Machine-learning estimates, not calculations

Ag on Ge's site next to Sb on Ge's site in diamond-cubic Ge in Fd-3m was studied in estimated hybrid DFT (HSE06), where its pairing energy (isolated defects minus complex) for Ag_Ge[-] + Sb_Ge[+] ⇌ (Ag_Ge–Sb_Ge)[0] equals 0.59 eV.

Within ML-estimated DFT (r2SCAN), S migration by the interstitial mechanism in SiC in P63mc (4H, charge -2) is found to have a migration barrier of 1.64 eV.

Within ML-hybrid DFT (HSE06), K on Zn's site next to P on O's site in wurtzite ZnO in P63mc is found to have a pairing energy (isolated defects minus complex) for Fermi energy at mid-gap of 0.76 eV.

Within ML-hybrid DFT (HSE06), a defect pair of a W-for-Hf substitution and a P-for-O substitution (W_Hf–P_O) in monoclinic HfO2 in P21/c is found to have a pairing energy (isolated defects minus complex) for P_O[-] + W_Hf[0] ⇌ (P_O–W_Hf)[-] of 0.78 eV.